Rough figures, taken from calculations and perturbed at random

| Compound | Space group | System | Method | Remark | Result |
|---|---|---|---|---|---|
| rutile tin dioxide | - | Ta–Zn complex (TaSn–ZnSn) | approximate DFT-HSE06 | - | binding energy (positive if they attract) (Ta_Sn(+1) + Zn_Sn(-1) → Ta_Sn–Zn_Sn(0)) 1.28 eV |
| β-silicon nitride | - | C–Mg complex (CN–MgSi) | approximate DFT-HSE06 | C_N–Mg_Si can rearrange into a lower defect | binding energy (positive if they attract) (C_N(0) + Mg_Si(-2) → C_N–Mg_Si(-2)) -1.17 eV |
| monoclinic HfO2 | P21/c | C on O's site next to Zr on Hf's site | approximate DFT-HSE06 | C_O–Zr_Hf(+6) has rearranged away from the named sites; C_O–Zr_Hf(+6) may not be converged; the host may rearrange around C_O(+6); C_O(+6) may not be converged | binding energy (positive if they attract) (C_O(+6) + Zr_Hf(0) → C_O–Zr_Hf(+6)) -0.2 eV |
| silicon | - | C–C complex (C_Si–C_i) | approximate DFT-HSE06 | - | binding energy (positive if they attract) (Fermi level at the conduction band's bottom) 1.42 eV |
| ordered Hf0.5Zr0.5O2 | Pc, No. 7 | La–Y complex (LaZr–YHf), atomically ordered alloy | approximate DFT-HSE06 | the host may rearrange around La_Zr–Y_Hf(+2); the host may rearrange around La_Zr(+1); the host may rearrange around Y_Hf(+1) | binding energy (positive if they attract) (La_Zr(+1) + Y_Hf(+1) → La_Zr–Y_Hf(+2)) 0.59 eV |
| aluminum nitride | - | Ca–S complex (CaAl–SN) | approximate DFT-HSE06 | - | binding energy (positive if they attract) (between neutral defects) 4.73 eV |
| 4H-silicon carbide | - | As–vacancy complex (AsSi–VSi) | approximate DFT-HSE06 | As_Si–v_Si(+1) can rearrange into a lower defect; As_Si–v_Si can rearrange into a lower defect; v_Si can rearrange into a lower defect | binding energy (positive if they attract) (As_Si(+1) + v_Si(0) → As_Si–v_Si(+1)) 0.31 eV |
| hexagonal lanthanum oxide | - | Hf–N complex (HfLa–NO) | approximate DFT-HSE06 | a level of Hf_La(0) may be missing | binding energy (positive if they attract) (between neutral defects) 2.79 eV |
| α-Al2O3 | R-3c | Mg on Al's site next to N on O's site | approximate DFT-HSE06 | - | binding energy (positive if they attract) (Mg_Al(-1) + N_O(0) → Mg_Al–N_O(-1)) 0.2 eV |
| gallium nitride | - | Cd–Li complex (CdGa–LiGa) | approximate DFT-HSE06 | the host may rearrange around Cd_Ga–Li_Ga(0) | binding energy (positive if they attract) (Cd_Ga(0) + Li_Ga(0) → Cd_Ga–Li_Ga(0)) 1.02 eV |
| cubic diamond (carbon) | - | O–C complex (O_C–C_i) | approximate DFT-HSE06 | - | binding energy (positive if they attract) (O_C(0) + C_i(0) → O_C–C_i(0)) 9.79 eV |
| β-gallium oxide | - | C–Ti complex (CO–TiGa) | approximate DFT-HSE06 | - | binding energy (positive if they attract) (between neutral defects) 0.26 eV |
| magnesium oxide | - | N–Ti complex (NO–TiMg) | approximate DFT-HSE06 | - | binding energy (positive if they attract) (N_O(-1) + Ti_Mg(0) → N_O–Ti_Mg(-1)) 0.31 eV |
| diamond-cubic Ge | Fd-3m | N on Ge's site next to P on Ge's site | approximate DFT-HSE06 | - | binding energy (positive if they attract) (N_Ge(-1) + P_Ge(+1) → N_Ge–P_Ge(0)) 0.96 eV |
| bixbyite yttrium oxide | - | Ge–Ge complex (GeY–GeY) | approximate DFT-HSE06 | - | binding energy (positive if they attract) (between neutral defects) 2.57 eV |
| antiferrodistortive strontium titanate | - | F–Nb complex (FO–NbTi) | approximate DFT-HSE06 | sensitive to the host's soft mode; the perfect host can distort, which the reference lacks | binding energy (positive if they attract) (Fermi level at the conduction band's bottom) -0.78 eV |
| α-quartz silica | - | O–O complex (O_i–O_i) | approximate DFT-HSE06 | - | binding energy (positive if they attract) (O_i(-1) + O_i(-1) → O_i–O_i(-2)) 0.63 eV |
| gallium arsenide | - | H–H complex (H_i–H_i) | approximate DFT-HSE06 | - | binding energy (positive if they attract) (Fermi level at the valence band's top) 0.38 eV |
| zirconium silicate | I4_1/amd, No. 141 | F–F complex (FO–FO) | approximate DFT-HSE06 | the host may rearrange around F_O(-1) | binding energy (positive if they attract) (F_O(-1) + F_O(-1) → F_O–F_O(-2)) -0.71 eV |
| zinc oxide | - | Ga–Si complex (GaZn–SiZn) | approximate DFT-HSE06 | - | binding energy (positive if they attract) (Fermi level at the valence band's top) -1 eV |
| anatase titanium dioxide | I4_1/amd, No. 141 | N–Y complex (NO–YTi) | approximate DFT-HSE06 | - | binding energy (positive if they attract) (N_O(-1) + Y_Ti(-1) → N_O–Y_Ti(-2)) 0.06 eV |
| cubic Sc2O3 | Ia-3 | N on O's site next to Si on Sc's site | approximate DFT-HSE06 | - | binding energy (positive if they attract) (N_O(0) + Si_Sc(+1) → N_O–Si_Sc(+1)) 0.84 eV |
| c-boron nitride | - | C–H complex (C_N–H_i) | approximate DFT-HSE06 | - | binding energy (positive if they attract) (between neutral defects) 5.11 eV |
| bixbyite indium oxide | - | Mo–N complex (MoIn–NO) | approximate DFT-HSE06 | - | binding energy (positive if they attract) (between neutral defects) 2.33 eV |